{"compound": "interface of KNbO3 with PbSnO3 on a (001) CaZr0.75Sn0.25O3 substrate", "method": "an ML model of a dielectric-dependent hybrid + spin-orbit coupling", "remark": "this method failed a lab check", "electron barrier from the first layer into the second [eV]": 0.64}